B21O24N5 in P312 by ML-r2SCAN, quasi-harmonic to first order => mean linear thermal expansion at 300 K by r2SCAN 1 10⁻⁶/K
YbAlB4 in Cmmm by ML-r2SCAN meta-GGA => mean linear thermal expansion at 300 K 7 ppm/K